Estimates from a network trained on simulations for known or invented materials (not simulated directly):

[ML-r2SCAN+rVV10] B-ended CuAl2-structured Ta2B (001)–CuPd (110) interface: spacing = 1.56 Å
[ML-r2SCAN+rVV10] rock salt-structured LiF (110)–RuAl (110) interface: spacing = 2.32 Å
[ML-r2SCAN+rVV10] TiO2 (101) (rutile type)–Pt3Sn (111) interface: spacing = 2.12 Å
[ML-r2SCAN+rVV10] W(110) on LaInO3(100) (orthorhombic perovskite structure): spacing = 1.32 Å
[ML-r2SCAN+rVV10] rock salt-structured KCl (110)–Mo (110) interface: spacing = 2.48 Å
[ML-r2SCAN+rVV10] Cu(111) on ZnAl2O4(001) (spinel structure): spacing = 2.22 Å
[ML-r2SCAN+rVV10] Al-ended 211 MAX-structured Nb2AlC (0001)–Pd (111) interface: spacing = 2.04 Å
[ML-r2SCAN+rVV10] aluminium diboride-structured YB2 (10−11)–Ag (111) interface: spacing = 2.28 Å
[ML-r2SCAN+rVV10] TiAl(101) on SrMoO4(001) (scheelite structure): spacing = 1.28 Å
[ML-r2SCAN+rVV10] CrB-structured VB (101)–Co (0001) interface: spacing = 1.54 Å
[ML-r2SCAN+rVV10] Fe2P-structured Pd2Si (10−11)–Ag (111) interface: spacing = 1.89 Å
[ML-r2SCAN+rVV10] TaN (10−10) (tungsten carbide type)–Rh (001) interface: spacing = 1.86 Å
[ML-r2SCAN+rVV10] β-YF3-structured YF3 (111)–Cu3Au (111) interface: spacing = 2.03 Å
[ML-r2SCAN+rVV10] MnP-structured NiGe (011)–Ca (001) interface: spacing = 1.60 Å
[ML-r2SCAN+rVV10] S-ended 211 MAX-structured Ti2SC (0001)–Pb (111) interface: spacing = 2.69 Å
[ML-r2SCAN+rVV10] Ir(111) on NiSi2(111) (fluorite structure): spacing = 1.86 Å